Estimated by a model fitted to DFT

compound	space group	system	functional	result
α-SnO	P4/nmm	Ga on O's site next to Li on Sn's site	estimated HSE06	association energy ((Ga_O-Li_Sn)⁺³ formed from Ga_O⁺³ + Li_Sn⁻¹ + h⁺, positive means attraction) 1.86 eV
rutile titanium dioxide	-	complex formed by titanium-site hafnium and titanium-site magnesium (Hf_Ti–Mg_Ti)	ML-HSE06	association energy ((Hf_Ti-Mg_Ti)⁻² formed from Hf_Ti⁰ + Mg_Ti⁻², positive means attraction) -0.05 eV